# A fitted model's guesses for possibly hypothetical materials (not simulated directly)

[ML-r2SCAN] LiTlW2O8 (P2/c): hole mass = 3.17 m0
[ML-r2SCAN] CsAg3Te2 (C2/m): hole mass = 0.55 m0
[ML-r2SCAN] CuTeF6 (P21/c): hole mass = 1.74 m0
[ML-r2SCAN+rVV10] Na3Li3Cd2HgSe6 (C2/m): hole mass = 1.01 m0